Neither calculated nor measured, every value below is a machine-learned model's estimate of what the named method would find. Some random noise has been added.

Method: ML-estimated r2SCAN; property: best-site segregation energy (interface minus semiconductor interior); structure: one Zn atom in an interstitial position at the Si(001) face beneath a layer of amorphous Tb2O3 (remark: an idealized interface; a learned potential made the glass); value: -2.6 eV.
Entry for substitutional Sn located at the Si(001)/Sn boundary (remark: an idealized interface): ML-estimated r2SCAN energy of segregation (dopant at the optimal interface site minus dopant in the semiconductor) = -0.2 eV.
The neutral complex binding energy that ML-estimated HSE06 assigns to Si (Fd-3m) containing one Te atom in place of a host Si atom and one Hf atom in an interstitial position as nearest neighbours is about 0.7 eV.
For Sn at a site normally held by Si at the interface of PdIn (CsCl type) on SiGe(001) (remark: an idealized interface), the ML-estimated r2SCAN dopant segregation energy (positive if the dopant prefers the semiconductor interior to every interface site) is -0.3 eV.
The ML-estimated HSE06 number for the pair stabilization energy (energy saved by combining two neutral defects into a neutral complex) of bulk 2H-MoS2 containing one Ta atom in place of a host Mo atom and the Br-on-S substitution as nearest neighbours is 1.78 eV.
